Machine-learning estimates, not calculations

Pm3̄m AuZn(100)/R3̄m MoB₂(101̄4) by ML-r2SCAN+rVV10 → work of separation 3.04 J/m²
Im3̄m W(100)/R3̄m NaErS₂(101̄4) by ML-r2SCAN+rVV10 (remark: this method failed a lab check: work of separation) → work of separation 1.66 J/m²
Cmcm Zr₃AlN(001)/R3̄ CaPdF₆(011̄2) by ML-r2SCAN+rVV10 (remark: this method failed a lab check: work of separation) → work of separation 6.85 J/m²
Fm3̄m MgO(100)/R3̄m TlBiS₂(101̄4) by ML-r2SCAN+rVV10 → work of separation 0.47 J/m²
Im3̄m W(100)/P2₁2₁2₁ BeO₂H₂(001) by ML-r2SCAN+rVV10 (remark: this method failed a lab check: work of separation) → work of separation 2.01 J/m²
MoN(0001) (δ-MoN type)/Pt(111) interface by ML-r2SCAN+rVV10 (remark: this method has passed no lab check, and failed one on pairs that react) → work of separation 2.84 J/m²
P4/mmm BaNb4O6(001) on P-3m1 Ge2As2Te5(0001) by ML-r2SCAN+rVV10 (remark: this method failed a lab check: work of separation) → work of separation 0.72 J/m²
C2/m Nb₂Se(100)/P3₁21 Se(101̄0) by ML-r2SCAN+rVV10 (remark: this method failed a lab check: work of separation) → work of separation 1.59 J/m²
Pm3̄m PbTiO₃(100)/Cmc2₁ Ca₃Ti₂O₇(100) by ML-r2SCAN+rVV10 → work of separation 2.85 J/m²
P6₃/mmc Ta₂AlC(0001)/P6/mmm YCu₅(112̄1) by ML-r2SCAN+rVV10 → work of separation 4.14 J/m²
Pd₂Si(112̄1) (Fe2P type)/CuPd(110) interface by ML-r2SCAN+rVV10 (remark: this method has passed no lab check, and failed one on pairs that react) → work of separation 3.25 J/m²
Fd3̄m YNi₂(100)/P6₃/m Nb₃Te₄(101̄0) by ML-r2SCAN+rVV10 → work of separation 1.97 J/m²